monoclinic In(N$_3$)$_2$ in P2$_1$/c, no. 14, O replacing N (O$_{N}$)
functional: ML-DFT-HSE06
remark: further charges may be stable
(0/+1) level relative to the valence band maximum: 1.99 eV

Tl2GaAlSe4 in I-4, Ga on Tl's site
functional: ML-DFT-HSE06
remark: further charges may be stable
(0/+1) level relative to the valence band maximum: 0.64 eV